Within ML-r2SCAN, orthorhombic Co5Sm5Tl3Zn (No. 55) is found to have a heat of formation of -0.23 eV atom⁻¹. Within ML-r2SCAN+rVV10 with HSE06 band edges, the tetragonal Pr2O2Te(102)/rhombohedral RbTmS2(10-11) interface (remark: 4f levels left out) is found to have a VBO (Pr2O2Te relative to RbTmS2) of 1.83 eV. The (010) surface of Co4In (Cmcm) was studied in ML-r2SCAN, where its vacuum work function equals 4.33 eV. amorphous Ba70Si30 oxide was studied in ML-r2SCAN (remark: a learned potential made the glass), where its static relative permittivity equals 14.1. Within ML-r2SCAN, Mg-doped Co at 800 K is found to have a grain boundary segregation free energy of -0.51 eV. Within ML-r2SCAN+rVV10 with HSE06 band edges, cubic AlSb(110) with a hexagonal Ti3SiC2(0001) overlayer (remark: this method failed a lab check) is found to have an E_c − E_F at the interface of 0.82 eV. non-crystalline Ti–W–Bi–O (17.5 at.% Ti, 8.8 at.% W, 5 at.% Bi and 68.8 at.% O) was studied in ML-r2SCAN with HSE06's shift (remark: a learned potential made the glass; this method failed a lab check), where its estimated Tauc gap equals 3.87 eV. Within ML-r2SCAN, cubic BiF12Mg7 (No. 217) is found to have a heat of formation of -3.43 eV atom⁻¹. Within ML-r2SCAN, a single gallium impurity atom in cubic rhodium (No. 225) is found to have a solution energy relative to the elemental solute of -1.23 eV. MgPtIn5 (P4/mmm) was studied in ML-r2SCAN, where its estimated electronic band gap equals 0.00 eV. Within ML-r2SCAN with HSE06 band edges, Au on S's site in CdS2 (Pa-3) (remark: further charges may be stable) is found to have a (0/−1) level relative to the valence band maximum of 0.73 eV. Within ML-r2SCAN, the (023) surface of Hf3IrRh (Cmcm) is found to have a surface formation energy of 1.94 J/m². A neutral N monovacancy in rhombohedral AsCeNZn (No. 166) (N-rich limit) was studied in ML-r2SCAN, where its defect formation energy equals 2.34 eV. A neutral W monovacancy in orthorhombic Au6Cu5W (No. 65) (W-rich limit) was studied in ML-r2SCAN, where its defect formation energy equals -0.24 eV. Within ML-r2SCAN, triclinic Al4B4BaO14Pb (No. 2) is found to have an electron band mass of 1.60 m_e. Within ML-r2SCAN+rVV10 with HSE06 band edges, the interface between Sn(100) and La2SiO5(100) is found to have an E_c − E_F at the interface of 2.58 eV.